Surrogate-model predictions for possibly hypothetical materials (not first-principles results).

Task: estimate the ML-r²SCAN result for PtGaSi2 (P-1).
Answer: mean sound speed 3.0 km s⁻¹

Task: estimate the ML-r²SCAN result for LaNiZnSi₂ (P4/nmm).
Answer: mean sound speed 3.7 km s⁻¹

Q: What does ML-r²SCAN give for Zr₁₃Sc₇Ni₂Te₂₀ (Imm2)?
A: The mean sound speed is 3.0 km s⁻¹.

Task: estimate the ML-r²SCAN+rVV10 result for SiNbSe4 (Cm).
Answer: mean sound speed 2.2 km s⁻¹